Machine-learning estimates for known or invented materials (not first-principles results)

Formula; Symmetry; System; Method; Result
CeHf6N9; R-3, no. 148; -; ML-GGA-PBEsol; enthalpy of formation -1.71 eV/atom
Ba8SbTe2As3; P-1, no. 2; (10-3) slab; ML-r²SCAN+rVV10; valence band maximum below the vacuum level 3.10 eV